Surrogate-model predictions

According to ML-r2SCAN+rVV10, the Tc(0001) [P6₃/mmc]/NbGe₂(0001) [P6₂22] interface has a work of separation W_sep of 4.24 J/m^2.